crystal	space group	system	theory	remark	result
ordered Ga<sub>0.5</sub>In<sub>0.5</sub>P(112) surface	P-4m2, No. 115	from the bulk band edges	ML-DFT-HSE06	-	ionisation energy 5.57 eV
interface of YInO<sub>3</sub> with YScO<sub>3</sub> (substrate: NdScO<sub>3</sub>(001))	-	-	an ML model of a dielectric-dependent hybrid + spin-orbit coupling	this method failed a lab check	CBO (YScO<sub>3</sub> relative to YInO<sub>3</sub>) 1.57 eV